All results below come from a machine-learned surrogate that estimates what the named method would give; none is a calculation or measurement. Some random noise has been added.

The binding energy (positive if they attract) (between neutral defects) for V_F–Zn_Ca in fluorite calcium difluoride, according to estimated HSE06, is 0.4 eV.
With exchange and correlation described by estimated HSE06, the binding energy (positive if they attract) (between neutral defects) for the complex formed by a substitutional boron impurity at the gallium site and a substitutional bismuth impurity at the arsenic site (BGa–BiAs) in gallium arsenide (GaAs) is 0.4 eV.
Note that the estimated r2SCAN dopant segregation energy for the Nb_i defect at an interface site in the Y3Si5/Ge(100) stack (remark: an idealized interface) is -2.1 eV.
We report the estimated HSE06 binding energy (positive if they attract) (between neutral defects) for substitutional nickel next to a hydrogen interstitial defect (Ni_Ge–H_i) in Ge as 1.77 eV.
System: a La substitutional next to a F substitutional in Ge; functional: estimated HSE06; association energy (positive = bound) for neutral defects: about 3.4 eV.
Estimated r2SCAN | Be at a site normally held by Ge placed at the PdGe-on-Ge(100) interface (remark: an idealized interface) | best-site segregation energy | about -0.6 eV
The estimated r2SCAN relaxed work of separation (impurity left on the energetically preferred surface) for Li(110) on TaN-terminated Ta2N(-12-11) with Cl at a dose of 1.4e15 cm^-2 trapped beneath the film (remark: not checked against measurements) is 0.20 J/m^2.
When Rh(111) on MgO(110) with O at 0.60 monolayer coverage between them (remark: this method failed a lab check: a work of adhesion's change between two substrates) is treated with estimated r²SCAN+rVV10, the relaxed work of separation (cost per unit area of detaching the film, with the impurity on the more favourable face) is 1.6 J/m^2.
For the binding energy Eb (neutral pair from neutral constituents, energy released on pairing) of substitutional Zn on the In site adjacent to the C interstitial in bixbyite diindium trioxide (#206), estimated HSE06 yields about 2.3 eV.
We report the estimated HSE06 Eb for neutral defects (positive = bound) for interstitial C next to interstitial Mn in zinc-blende SiGe (F-43m, an ordered alloy) as 1.5 eV.
Going by estimated HSE06, the trapping energy (energy released when the neutral cluster binds one more neutral interstitial) for diamond cubic Si (Fd-3m) containing an interstitial Cl atom attached to the Al2V cluster should be 4.23 eV.
The interfacial segregation energy (energy at the preferred interface site, taking the semiconductor interior as zero) obtained with estimated r2SCAN for an interstitial F atom at the plane of contact between VGe2 and Si(100) (remark: an idealized interface) is about -1.52 eV.
Using estimated r2SCAN, we find that the relaxed work of separation (cost per unit area of detaching the film, with the impurity on the more favourable face) for the Mo(110)/Mo2C(101) junction incorporating 13.0 atoms/nm² of Cl (remark: not checked against measurements) is 1.9 J/m^2.
Evaluating the attachment energy (one extra neutral interstitial joining a neutral cluster, positive if bound) for the Mn_i defect attached to a complex of one vacancy and one Al on adjoining lattice sites in diamond cubic elemental silicon (No. 227) with estimated HSE06 gives 2.6 eV.
This section concerns a substitutional O atom complexed with a substitutional Zn atom in diamond cubic silicon (Fd-3m), whose complex binding energy (> 0 is attractive) for neutral pair from neutral constituents in estimated HSE06 is 2.19 eV.
The estimated HSE06 binding energy for neutral defects (energy cost of separating the pair) for the Pt_Si–Taᵢ pair in Si is about 1.7 eV.
For C at an interstitial site at the junction of HfNi2Si2 and Si(111) (remark: an idealized interface), the estimated r2SCAN segregation energy per dopant atom is -2.29 eV.
For Sb on a host lattice site at the interface of a-Ta0.7Ga0.3O2.2 on Si(100) (remark: an idealized interface; a learned potential made the glass), the interface segregation energy expected from estimated r2SCAN is -0.4 eV.
